Estimates for ideal, clean interfaces

crystal	method	remark	work of separation W_sep [J m-2]
P63/mmc GaSe(0001) on Fddd Sc2Se3(001)	ML-estimated r2SCAN+rVV10	-	0.26
413 MAX phase AlTi4N3(0001)/orthorhombic RuB2(100)	ML-estimated r2SCAN+rVV10	-	4.93
β-ThCl4(101)/hexagonal CdS(11-20)	ML-estimated r2SCAN+rVV10	-	0.23
P-421c Pd4S(100) on P63/mmc Re(0001)	ML-estimated r2SCAN+rVV10	-	4.15
rhombohedral LaCuO3(11-20)/cubic Cu3TaS4(110)	ML-estimated r2SCAN+rVV10	this method failed a lab check: work of separation	1.34
Cmcm Hf3AlN(001) on P63/mmc TaS2(0001)	ML-estimated r2SCAN+rVV10	-	2.74
Fm-3m NaH(100) on P2/c MgWO4(110)	ML-estimated r2SCAN+rVV10	-	0.55
P63/mmc Hf(10-11) on Fm-3m InTe(111)	ML-estimated r2SCAN+rVV10	-	2.38
ZrSi2-type HfGe2(001)/orthorhombic LaCrO3(001)	ML-estimated r2SCAN+rVV10	this method failed a lab check: work of separation	1.63
fcc Au(100)/orthorhombic V6Si5(010)	ML-estimated r2SCAN+rVV10	-	3.18
Fm-3m SnTe(110) on Pn-3m SiC2N4(100)	ML-estimated r2SCAN+rVV10	-	0.67
film of Sr(001) on Si-terminated Mo5Si3(110) (W5Si3 type)	ML-estimated r2SCAN+rVV10	this method has passed no lab check, and failed one on pairs that react	1.7
hexagonal CdSe(10-10)/monoclinic ZnWO4(110)	ML-estimated r2SCAN+rVV10	-	0.65
marcasite-type NiSb2(010)/zinc-blende ZnTe(110)	ML-estimated r2SCAN+rVV10	this method failed a lab check: work of separation	0.44
hexagonal Cr2AlC(0001)/rhombohedral NaTlO2(10-14)	ML-estimated r2SCAN+rVV10	this method failed a lab check: work of separation	3.84
MoSi2-type TaNi2(110)/hexagonal NiSb(10-10)	ML-estimated r2SCAN+rVV10	-	2.76
orthorhombic LaOS(110)/trigonal PtS2(0001)	ML-estimated r2SCAN+rVV10	-	0.51
P63mc InN(11-20) on Pm-3m CsAu(110)	ML-estimated r2SCAN+rVV10	-	0.66
cubic BaSe(100)/rhombohedral RbSmO2(10-14)	ML-estimated r2SCAN+rVV10	-	0.42
film of CuAu(101) on NbSi2(11−21) (C40 type)	ML-estimated r2SCAN+rVV10	this method has passed no lab check, and failed one on pairs that react	2.82
fcc Au(100)/hexagonal AuSn(0001)	ML-estimated r2SCAN+rVV10	-	2
L12 NbIr3(110)/rhombohedral MgAl2Se4(0001)	ML-estimated r2SCAN+rVV10	this method failed a lab check: work of separation	1.42
cubic FeRh(110)/cubic CaSe(100)	ML-estimated r2SCAN+rVV10	this method failed a lab check: work of separation	1.41
bcc V(100)/scheelite CaWO4(001)	ML-estimated r2SCAN+rVV10	this method failed a lab check: work of separation	2.19
anti-ThCr2Si2-type Gd2BiO2(001)/orthorhombic CoB(210)	ML-estimated r2SCAN+rVV10	-	2.99
Sr(111) on Sn-ended Zr2SnC(0001) (211 MAX structure)	ML-estimated r2SCAN+rVV10	this method has passed no lab check, and failed one on pairs that react	2.07
rutile IrO2(110)/cubic Li2AgSb(100)	ML-estimated r2SCAN+rVV10	this method failed a lab check: work of separation	2.33
tetragonal Cu2S(101)/cubic CaS(100)	ML-estimated r2SCAN+rVV10	-	0.68
C15 YPt2(111)/trigonal HfS2(0001)	ML-estimated r2SCAN+rVV10	this method failed a lab check: work of separation	1.45
hexagonal NiSb(10-11)/hexagonal Tb(0001)	ML-estimated r2SCAN+rVV10	-	3.46
cubic Mo3Si(100)/rock-salt SrPo(100)	ML-estimated r2SCAN+rVV10	this method failed a lab check: work of separation	1.69
cubic TmAu(110)/A15 Nb3Te(110)	ML-estimated r2SCAN+rVV10	-	3.02